Predictions of a model fitted to DFT (not first-principles results)

When NbOsAs(110) surface [#216] (from the bulk band edges) is calculated with ML-r²SCAN, the ionization potential is 4.19 eV.
When NaCl-type beryllium sulfide(100) surface (from the bulk band edges) is calculated with ML-r2SCAN+rVV10, the ionization potential is 5.73 eV.